Rough figures, taken from calculations and perturbed at random.

We consider As in W at 550 K, for which the approximate r2SCAN segregation energy at the deepest site is about -2.4 eV.
The value we adopt for the approximate r2SCAN segregation energy at the deepest site of C in Au at 500 K is -0.86 eV.
When Se in Cu at 800 K is treated with approximate r2SCAN, the segregation energy at the deepest site is -1.25 eV.
With the approximate r2SCAN functional, the segregation energy at the deepest site for Sr dissolved in Cu at 700 K works out to about -2.19 eV.
